Estimated by a model fitted to DFT

When Bi migration by the interstitial mechanism in CaF2 in Fm-3m (fluorite-type, charge +1) is calculated with estimated r2SCAN, the migration barrier is 1.19 eV. We ran ML-r2SCAN on interstitial magnesium diffusion in 4H-SiC in P63mc, hexagonal (q = +2) and found that its migration barrier is 2.49 eV. We ran estimated r2SCAN on Mn migration by the vacancy mechanism in TiN in Fm-3m (rock-salt, on N's site, paired with a vacancy of N) and found that its migration barrier is 3.79 eV. We ran ML-predicted HSE06 on V_Y-mediated Ti_Y diffusion in rhombohedral YOF in R-3m, rhombohedral (q = -2) and found that its migration barrier is 3.1 eV. We ran ML-HSE06 on Si migration by the interstitial mechanism in BAs in F-43m (zinc-blende, charge +1) and found that its migration barrier is 1.46 eV. We ran ML-estimated HSE06 on interstitial bromine diffusion in GaSb (q = -1) and found that its migration barrier is 1.04 eV. When interstitial ruthenium diffusion in monoclinic ZrO2 in P21/c, monoclinic (q = 0) is calculated with surrogate r2SCAN, the migration barrier is 2.53 eV. We ran surrogate r2SCAN on V_O-mediated S_O diffusion in bixbyite Sc2O3 in Ia-3, cubic (q = 0) and found that its migration barrier is 3.02 eV. We ran ML-r2SCAN on Re migration by the vacancy mechanism in ZnO in P63mc (wurtzite, on Zn's site, paired with a vacancy of Zn, charge -2) and found that its migration barrier is 1.54 eV. We ran estimated HSE06 on interstitial titanium diffusion in MgO (q = 0) and found that its migration barrier is 0.72 eV. When V_N-mediated C_N diffusion in β-Si3N4 in P63/m, hexagonal (q = 0) is calculated with estimated HSE06, the migration barrier is 5.08 eV. We ran ML-predicted r2SCAN on interstitial phosphorus diffusion in tetragonal SrTiO3 in I4/mcm, tetragonal (q = +3) and found that its migration barrier is 1.21 eV.